A machine-learned model estimated all of the following values to approximate the stated functional; they are not calculations or measurements. Some random noise has been added.

With ML-HSE06, the binding energy for the S-on-O substitution and the Br-on-O substitution side by side in SrTiO3 (remark: all defects neutral) is 0.36 eV.
For the binding energy (energy released when two neutral defects form a neutral pair) of the nearest-neighbour pair of interstitial Pt and C at a site normally held by Ge in GeO2 (P42/mnm), ML-HSE06 yields 3.5 eV.
Here the defect binding energy (pair and separate parts all uncharged, positive means bound) for an extra Cu atom on the monolayer immediately neighbouring substitutional Sb on the S site in monolayer MoS2 is given by ML-HSE06 as 1.4 eV.
What does ML-HSE06 give for the neutral-pair binding energy (positive when the pair is more stable than its separate neutral parts) of Nb at an interstitial site adjacent to Br on the O sublattice in θ-Al2O3? -1.51 eV.
Note on F at an interstitial site as a nearest neighbour of Cl on the O sublattice in BeO: defect-pair binding energy (all species neutral, positive for attraction) with ML-HSE06 is 5.10 eV.
The entry for a single O vacancy as a nearest neighbour of Li substituting for Si in zircon, ZrSiO4 records the ML-HSE06 binding energy (energy released when two neutral defects form a neutral pair) as 8.0 eV.
Estimated binding energy (separated minus paired, all defects neutral) for the first-neighbour pair formed by one Zr atom in an interstitial position and the Te_O substitutional defect in polar orthorhombic HfO2 (ML-HSE06): 0.44 eV.
Result for GeO2 (P3121) with Fe at an interstitial site sitting right next to the Ba-on-Ge substitution, ML-HSE06 level, binding energy (cost of moving the two defects far apart, all species neutral): 7.2 eV.
The ML-HSE06 result for the defect-pair binding energy (all species neutral, positive for attraction) of Hf on the Al sublattice directly beside a single H atom replacing As in zinc-blende AlAs is 2.32 eV.
The ML-HSE06 result for the pairing energy (isolated neutral defects minus neutral pair, positive if bound) of a defect pair in θ-Al2O3 with Re occupying one Al site next to the Au interstitial is about 0.6 eV.
In this work, the neutral complex binding energy for a single W interstitial adjacent to one Na atom in place of a host Ga atom in GaAs (F-43m) at the ML-HSE06 level is 2.59 eV.
The ML-HSE06 result for the pair binding energy (neutral charge states, negative if unbound) of the Nb_Hf substitutional defect in the first coordination shell of Mn occupying one Hf site in polar orthorhombic HfO2 is about 4.5 eV.
For reference, the ML-HSE06 binding energy (energy released when two neutral defects form a neutral pair) for As at a site normally held by O in the first coordination shell of N at an interstitial site in SnO is 0.25 eV.
The ML-HSE06 binding energy for Y2O3 (Ia-3) with an interstitial Fe atom sitting right next to F at an interstitial site (remark: all defects neutral) is about 3.8 eV.
The ML-HSE06 result for the pair binding energy (energy of the isolated neutral defects minus that of the neutral pair) of a complex of F on the Mo sublattice and the Be-on-Te substitution at nearest-neighbour separation in monolayer MoTe2 is 3.78 eV.
For a complex of one Ru atom adsorbed on the sheet and Zr occupying one Mo site at nearest-neighbour separation in monolayer MoS2, ML-HSE06 gives the binding energy (neutral pair relative to its separate neutral parts, positive if bound) as 2.2 eV.
The ML-HSE06 data give the pairing energy (isolated neutral defects minus neutral pair, positive if bound) for a pair of adjacent defects in crystalline InGaZnO4, with Ga and Zn ordered in rows comprising a single Cr interstitial and substitutional Br on the O site as about -1.1 eV.
